Estimated by a model fitted to DFT

Q: What does ML-predicted r2SCAN+rVV10 give for a Ta3B2(111)/CuBSe2(101) junction (remark: this method failed a lab check: work of separation)?
A: The work of separation is 2.63 J/m².